Task: estimate the ML-r²SCAN result for Ca6Al2Ag6Ge11 (I-4).
Answer: longitudinal sound speed 4.4 km/s

Q: What does ML-r²SCAN give for Cu₄Zn₅La (P4/mmm)?
A: The longitudinal sound speed is 4.2 km/s.

Q: What does ML-r²SCAN give for Y3CrRu4 (P4/mmm)?
A: The longitudinal sound speed is 4.9 km/s.

Q: What does ML-r²SCAN give for MnMg₁₅ (P6̄m2)?
A: The longitudinal sound speed is 6.2 km/s.